Surrogate-model predictions:

ML-r²SCAN predicts that monoclinic Ti$_4$Pd$_3$Mg$_2$ [#12] has an elastic constant (C12) of 97 GPa.

ML-r2SCAN+rVV10 and r2SCAN gives Ba2ScInS5 [Cmc21] a largest longitudinal d of 5.1 pC/N.